Estimates for ideal, clean interfaces

Compound; Theory; Remark; Interface separation energy [J/m2]
film of Fm-3m Na2Te(111) on P3121 AlAsO4(0001); surrogate r²SCAN+rVV10; -; 0.7
I4/mmm Y2BiO2(103) on R-3m TlSbTe2(0001); surrogate r²SCAN+rVV10; this method failed a lab check: work of separation; 0.4
P63/mmc Ho(10-11) on Fm-3m DyH2(111); surrogate r²SCAN+rVV10; -; 1.7
Fm-3m Cu(110) on Fm-3m Pt(110); surrogate r²SCAN+rVV10; -; 4